Crystal & Symmetry & System & Theory & Remark & Result \\
\hline
Ca$_6$SnO$_8$ & Fm$\bar{3}$m, no. 225 & - & ML-r²SCAN, quasi-harmonic to first order & - & r²SCAN orientation-averaged coefficient of linear thermal expansion at 300 K 11 ppm/K \\
(0 0 1) Ba$_2$PdSn surface & Pmmn, no. 59 & - & ML-DFT-r2SCAN & - & work function 1.8 eV \\
Mg3TiCu2Ag2 & P4/nmm & - & ML-DFT-r2SCAN & - & modulus of rigidity 38 GPa \\
KTl7U2O10 & Cm & - & ML-DFT-r2SCAN & - & conduction-band effective mass 14 m₀ \\
a-(SiO$_2$)$_{0.489}$(CaO)$_{0.424}$(Li$_2$O)$_{0.087}$ & - & - & ML-r²SCAN+rVV10 & a learned potential made the glass & E$_{form}$ -3.1 eV per atom \\
CeZnV$_2$O$_8$ & P$\bar{3}$m1, no. 164 & - & ML-r²SCAN+U & - & hole effective mass 2.8 m₀ \\
(1 0 3) SrIr$_2$Si$_2$ surface & I4/mmm, no. 139 & - & ML-r²SCAN+rVV10 & - & work function 3.8 eV \\
ordered InGaTeSe$_{0.5}$S$_{1.5}$ & C2/c, no. 15 & - & ML-r²SCAN+rVV10 & - & estimated energy gap 1.6 eV \\
Y2Pd2AsVO2 & P4mm & - & ML-DFT-r2SCAN & without LO-TO splitting & maximum zone-center phonon frequency (no LO-TO splitting) 465 cm⁻¹ \\
KEu$_2$F$_8$ & Cmmm, no. 65 & - & ML-DFT-r2SCAN & - & estimated energy gap 0.0 eV \\
InBAs$_2$ & P$\bar{4}$m2, no. 115 & neutral missing B atom, B-rich limit & ML-DFT-r2SCAN & - & defect formation enthalpy ΔH$_f$ 0.9 eV \\
MoIr/6H-SiC(000$\bar{1}$) stack & - & - & ML-DFT-r2SCAN & - & interface energy E$_{int}$ 1.3 J/m^2 \\
Ba2HV2Gd4O14 & Cm & - & ML-r²SCAN+U & - & conduction-band effective mass 15 m₀ \\
(21$\bar{3}$0) Tl$_4$InBr$_3$Cl$_4$ surface & P6$_3$, no. 173 & - & ML-r²SCAN+rVV10 & - & γ$_{surf}$ 0.2 J/m^2 \\
interface of Hg$_{0.3125}$Mg$_{0.6875}$S$_{0.3125}$Se$_{0.6875}$ with In$_{0.5625}$Al$_{0.4375}$As$_{0.6875}$P$_{0.3125}$, strained to InP (001) & - & - & ML-HSE06 + spin-orbit coupling & this method failed a lab check & E$_c$(In$_{0.5625}$Al$_{0.4375}$As$_{0.6875}$P$_{0.3125}$) - E$_c$(Hg$_{0.3125}$Mg$_{0.6875}$S$_{0.3125}$Se$_{0.6875}$) 0.4 eV \\
LaAgPoS & R$\bar{3}$m, no. 166 & antisite S on the La sublattice & ML-r²SCAN+rVV10 with HSE06 band edges & further charges may be stable & trap level E$_t$ − E$_v$ (−/0) 0.4 eV \\
Pt$_3$GeO$_8$ & Immm, no. 71 & - & ML-DFT-r2SCAN & - & clamped-ion permittivity ε$_∞$ computed with the r2SCAN functional 8 \\
BaSnO3/BaHf0.75Ti0.25O3 on PbZr0.25Sn0.75O3(001) & - & - & an ML model of a dielectric-dependent hybrid + spin-orbit coupling & this method failed a lab check & E$_v$(BaSnO$_3$) - E$_v$(BaHf$_{0.75}$Ti$_{0.25}$O$_3$) -0.3 eV \\
Pd3Ni & I4/mmm & neutral Pd vacancy, Pd-rich & ML-DFT-r2SCAN & - & defect formation enthalpy ΔH$_f$ 1.2 eV \\
K$_3$PuPa$_2$Te$_6$Pb$_6$S$_2$ & C2/m, no. 12 & - & ML-r²SCAN+rVV10 & - & enthalpy of formation -1.0 eV per atom \\
AlAs0.3125P0.6875/In0.0625Ga0.9375As on GaAs(001) & - & - & ML-HSE06 + spin-orbit coupling & this method failed a lab check & E$_v$(AlAs$_{0.3125}$P$_{0.6875}$) - E$_v$(In$_{0.0625}$Ga$_{0.9375}$As) -0.8 eV \\
(2 1 0) MgRe$_2$N$_4$ surface & Pbcn, no. 60 & - & ML-DFT-r2SCAN & - & γ$_{surf}$ 2.1 J/m^2 \\
Ag4Ir7Ga6 & Im-3m & - & ML-DFT-r2SCAN & - & ω$_p$ 3.4 eV \\
(0 1 0) HfNb$_2$ON$_4$ surface & Cmcm, no. 63 & - & ML-DFT-r2SCAN & - & γ$_{surf}$ 1.1 J/m^2 \\
Hf & P63/mmc & dilute Nb solute & ML-DFT-r2SCAN & - & enthalpy of dissolution of the solute from its elemental form 0.6 eV \\
CdSiN2 & I-42d & (112) surface, from the bulk band edges & ML-DFT-r2SCAN & - & ionization potential 6.0 eV \\
interface of In$_{0.125}$Ga$_{0.875}$As$_{0.375}$Sb$_{0.625}$ with GaSb, strained to InAs (001) & - & - & ML-HSE06 + spin-orbit coupling & this method failed a lab check & E$_c$(GaSb) - E$_c$(In$_{0.125}$Ga$_{0.875}$As$_{0.375}$Sb$_{0.625}$) 0.4 eV \\
Sc$_2$CuAl$_3$ & Pmm2, no. 25 & - & ML-DFT-r2SCAN & without LO-TO splitting & maximum zone-center phonon frequency (no LO-TO splitting) 378 cm⁻¹ \\
Nd$_2$HfV$_2$Zn$_6$Ga$_8$O$_{31}$ & C2/c, no. 15 & - & ML-r²SCAN+U & without LO-TO splitting & maximum zone-center phonon frequency (no LO-TO splitting) 865 cm⁻¹ \\
a-(La$_2$O$_3$)$_{0.361}$(SiO$_2$)$_{0.639}$ & - & - & ML-DFT-r2SCAN & a learned potential made the glass & estimated bandgap energy with band tails included 4.5 eV \\
Sr$_3$(AlO$_3$)(PO$_4$) & P6$_3$mc, no. 186 & - & ML-DFT-r2SCAN & - & ion-clamped dielectric constant 2.9 \\
ZnSe/MgS0.875Se0.125 on GaAs(001) & - & - & ML-HSE06 + spin-orbit coupling & this method failed a lab check & E$_c$(MgS$_{0.875}$Se$_{0.125}$) - E$_c$(ZnSe) 0.5 eV \\